Approximate values from a learned model

crystal; symmetry; method; estimated band gap [eV]
PtTi₂C₃; Immm, orthorhombic; ML-HSE06 hybrid DFT; 0.00
Ga₄GeSb₂S; I-4, tetragonal; ML-G0W0 with spin-orbit coupling; 0.77